Estimated by a model fitted to DFT

1. LaGaO3(001) on top of InGaP2(112) [zincblende (110)]: ML-estimated r2SCAN+rVV10 work of separation 1.53 J/m²
2. Pm-3m HfIr3(100) on Fm-3m Rb2S(110): ML-estimated r2SCAN+rVV10 (remark: this method failed a lab check: work of separation) work of separation 1.49 J/m²